rhombohedral Na$_{5}$SbI$_{2}$(0001) slab [R$\bar{3}$m] / ML-r2SCAN / ionization potential: 3.46 eV
InP$_{0.5625}$Sb$_{0.4375}$/MgTe interface (substrate: CdTe(001)) / ML-HSE06 + SOC (remark: this method failed a lab check) / hole barrier from InP$_{0.5625}$Sb$_{0.4375}$ into MgTe: 1.16 eV
Hg$_{0.5}$Zn$_{0.0625}$Mg$_{0.4375}$S$_{0.4375}$Te$_{0.5625}$/In$_{0.25}$Al$_{0.75}$As$_{0.125}$Sb$_{0.875}$ interface (substrate: In$_{0.875}$Al$_{0.125}$As(001)) / ML-HSE06 + SOC (remark: this method failed a lab check) / electron barrier from Hg$_{0.5}$Zn$_{0.0625}$Mg$_{0.4375}$S$_{0.4375}$Te$_{0.5625}$ into In$_{0.25}$Al$_{0.75}$As$_{0.125}$Sb$_{0.875}$: 0.96 eV
a-Si$_{58}$B$_{11}$N$_{21}$H$_{10}$ (density 2.153 g/cm³) / ML-r²SCAN+rVV10 (remark: a learned potential made the glass) / tensile modulus: 108 GPa
monolayer HfS2 on Sb(0001) / ML-r²SCAN+rVV10 with HSE06 band edges (remark: this method failed a lab check) / barrier height Φ$_{Bn}$: 0.24 eV
InTaO$_{4}$(110) (P2/c) covered by NbAs$_{2}$(10$\bar{1}$) (C2/m) / ML-r²SCAN+rVV10 (remark: this method failed a lab check) / interfacial work of separation: 0.79 J m-2
trigonal Mn$_{2}$LaGe$_{2}$ [P$\bar{3}$m1], Mn–Ge antisite pair, charge: 0 / ML-r2SCAN / antisite pair formation energy (nearby sites): 2.64 eV
tetragonal ZnSiAs$_{2}$ [I$\bar{4}$2d], Si$_\text{i}$ / ML-r²SCAN with HSE06 band edges (remark: further charges may be stable) / ε(0/−) − E$_{v}$: 1.33 eV